Calculated results with some random noise added

Calculations on a vacancy of O next to a vacancy of O in hexagonal La2O3 (P-3m1) with approximate hybrid DFT (HSE06) yield a (−3/−4) CTL below the CBM of 0.13 eV.

With approximate hybrid DFT (HSE06), we obtain for a defect pair of a titanium-on-hafnium substitution and an oxygen interstitial in m-hafnium oxide a (0/−2) CTL below the CBM of 3.62 eV.

Calculations on La on Zr's site next to Si on Hf's site in HfZrO4 (Pc) (an ordered alloy) with approximate hybrid DFT (HSE06) yield a (0/−1) CTL below the CBM of 4.75 eV.

Calculations on a defect pair of a nitrogen-on-oxygen substitution and an interstitial hydrogen atom in tetragonal hafnium silicate (I4₁/amd, no. 141) with approximate hybrid DFT (HSE06) yield a (+2/0) CTL below the CBM of 6.33 eV.

Calculations on Ga on As's site next to S on As's site in zinc-blende GaAs (F-43m) with approximate hybrid DFT (HSE06) yield a (0/−1) CTL below the CBM of 0.72 eV.

With approximate hybrid DFT (HSE06), we obtain for a defect pair of a carbon-on-gallium substitution and a manganese-on-gallium substitution in gallium nitride a (+1/0) CTL below the CBM of 1.82 eV.